| Formula | Space group | Method | Remark | Result |
|---|---|---|---|---|
| PdTe on AlGaN2(0001) | - | ML-DFT-r2SCAN | - | interfacial energy per unit area (γ_int) 1.39 J/m2 |
| Ti3Pt gate on a-SiO2 | - | ML-DFT-r2SCAN | a learned potential made the glass; this method failed a lab check | effective gate work function φm,eff 3.82 eV |
| Ag9 Au1 Ca1 | P6_3/mmc | ML-DFT-r2SCAN | - | resistivity ρ at 300 K 6.4 micro-ohm cm |
| Ag1 Al3 Ca2 Zn4 | P3m1 | ML-DFT-r2SCAN | - | predicted band gap Eg 0.00 eV |